# Properties predicted by machine learning for possibly hypothetical materials

When a MgO/AlGaN (Al fraction 0.6875) heterostructure on a (0001) ZnO substrate is calculated with ML-HSE06 + SOC (remark: this method failed a lab check), the hole barrier from the first layer into the second is -0.4 eV.
When an InSb/InAsSb (Sb fraction 0.125) heterostructure on a (001) In₀.₁₈₇₅Al₀.₈₁₂₅Sb substrate is calculated with ML-HSE06 + SOC (remark: this method failed a lab check), the hole barrier from the first layer into the second is 0.6 eV.
When a GaAsSb (Sb fraction 0.5)/AlSb heterostructure on a (001) InP substrate is calculated with ML-HSE06 + SOC (remark: this method failed a lab check), the hole barrier from the first layer into the second is 0.0 eV.
We ran ML-HSE06 + SOC on an AlGaN (Al fraction 0.1875)/In₀.₂₅Al₀.₆₈₇₅Ga₀.₀₆₂₅N heterostructure on a (10−10) In₀.₁₈₇₅Ga₀.₈₁₂₅N substrate (remark: this method failed a lab check) and found that its hole barrier from the first layer into the second is 0.2 eV.